ML estimates for possibly hypothetical materials

stack of two PdI2O6 monolayers by ML-r2SCAN+rVV10 (remark: this method failed a lab check) => interlayer separation energy 0.803 J m⁻²
Ba$_{2}$O(SO$_{4}$) in Ibam by ML-DFT-r2SCAN => conduction-band effective mass 0.60 m_e
Ba (110) on CaO (001) by ML-r2SCAN+rVV10 (remark: this method failed a lab check) => work of separation (WoS) 0.40 J m⁻²
Au$_{2}$ScSi in Cmcm by ML-DFT-r2SCAN => ω$_{p}$ 3.83 eV
I$\bar{4}$3d Bi$_{4}$Si$_{3}$O$_{12}$ (100)/Fm$\bar{3}$m BaS (100) heterostructure by ML-r2SCAN+rVV10 with HSE06 band edges => band offset VBM(Bi$_{4}$Si$_{3}$O$_{12}$) − VBM(BaS) -1.45 eV
SrMg$_{2}$Fe in Cmcm, (110) face by ML-DFT-r2SCAN => work function Φ 2.65 eV
amorphous Si55Ti33Ni12 oxide by ML-r2SCAN+rVV10 (remark: a learned potential made the glass) => per-atom formation energy -2.95 eV per atom
Mg$_{4}$Al$_{3}$ in P6$_{3}$/m by ML-DFT-r2SCAN => formation energy 0.04 eV per atom
Ag$_{2}$HgSiSe$_{3}$S in Cm, (010) face, from the bulk band edges by ML-DFT-r2SCAN => IP 5.81 eV
Si (001) covered by YGa$_{2}$, with Ag segregation by ML-r2SCAN with HSE06 band edges (remark: this method failed a lab check) => barrier height Φ$_{Bn}$ 0.24 eV
CuGa2 on c-BN(001) by ML-DFT-r2SCAN => interfacial energy 4.31 J m⁻²
Ta$_{2}$MoRePd$_{2}$B$_{4}$ in Pmm2 by ML-DFT-r2SCAN => ρ(300 K) 49 μΩ-cm
ordered CdSe$_{0.2}$S$_{0.8}$ in R3m, In at the Cd position by ML-r2SCAN+rVV10 with HSE06 band edges (remark: further charges may be stable) => (+1/0) thermodynamic transition level above the valence band edge 1.67 eV
a-Ge$_{37}$Sb$_{12}$Se$_{40}$S$_{11}$ by ML-r2SCAN+D3 (remark: a learned potential made the glass) => ΔE$_{form}$ -0.12 eV per atom
Rb$_{5}$CuI$_{4}$ in I4/mmm by ML-r2SCAN+rVV10 => formation energy -1.26 eV per atom
K3MnH8 in I-42m by ML-DFT-r2SCAN => conduction-band effective mass 2.06 m_e
KAl$_{2}$GeAs in P6$_{3}$mc, (10$\bar{1}$0) face by ML-r2SCAN+rVV10 => IP 3.26 eV
Nb3Ga5 in Cmcm, (111) surface by ML-RPBE => *H$_{2}$O adsorption energy ΔE from RPBE -0.50 eV
crystalline PtAlN$_{2}$ gate electrode on HfO$_{2}$ by ML-DFT-r2SCAN (remark: a learned potential made the glass) => rigid work of separation 2.51 J m⁻²
MgY$_{2}$Ge$_{4}$O$_{12}$ in P4/nbm by ML-r2SCAN+rVV10 => elastic shear modulus 60 GPa
NaLi$_{2}$Hf$_{3}$Se$_{4}$O$_{2}$ in Fddd, (115) face by ML-DFT-r2SCAN => work function Φ 3.14 eV
BaMg in Pm$\bar{3}$m by ML-DFT-r2SCAN => ρ(300 K) 37.3 μΩ-cm
TiTa2N2 in R-3m, (11-20) surface by ML-DFT-r2SCAN => specific surface energy 2.45 J m⁻²
SrZrSi in P2$_{1}$/m by ML-DFT-r2SCAN => formation energy -0.50 eV per atom
SnSi$_{8}$C$_{9}$ in I$\bar{4}$m2 by ML-r2SCAN+rVV10 => elastic shear modulus 190 GPa
Sr$_{4}$Cd$_{3}$Sb in I4/mmm, (101) face by ML-DFT-r2SCAN => work function Φ 2.67 eV
junction between AlAs$_{0.6875}$P$_{0.3125}$ and Hg$_{0.0625}$Zn$_{0.75}$Cd$_{0.1875}$S$_{0.25}$Se$_{0.75}$, (001) orientation, at the in-plane lattice constant of GaP by ML-HSE06 + spin-orbit coupling (remark: this method failed a lab check) => band offset VBM(AlAs$_{0.6875}$P$_{0.3125}$) − VBM(Hg$_{0.0625}$Zn$_{0.75}$Cd$_{0.1875}$S$_{0.25}$Se$_{0.75}$) 0.29 eV
(V,Ba)O$_{x}$-inserted amorphous SiO$_{2}$/HfO$_{2}$ (inserted cations: 75% V, 25% Ba) by ML-DFT-r2SCAN (remark: a learned potential made the glass; this method failed a lab check; the HfO2 is largely crystalline) => change in threshold voltage -0.594 V
Zr3Y4C6 in R-3m, Y and Zr on each other's sites, charge: 0 by ML-DFT-r2SCAN => formation energy of a pair of neighbouring anti-site defects 0.47 eV
Y3Zn36Si2Mo8 in P21/m by ML-DFT-r2SCAN => elastic shear modulus 65 GPa
BaLa$_{2}$MgZn$_{9}$Rh in P4/mmm by ML-DFT-r2SCAN => estimated electronic band gap 0.00 eV
amorphous 59Sc$_{2}$O$_{3}$·22Al$_{2}$O$_{3}$·19Y$_{2}$O$_{3}$ by ML-r2SCAN+rVV10 (remark: a learned potential made the glass) => mass density (ρ) 4.02 g/cm3